ML-HSE06 + spin-orbit coupling gives Al0.0625Ga0.9375N/In0.1875Al0.8125N on Al0.1875Ga0.8125N(0001) an estimated band gap of the first layer of 3.4 eV.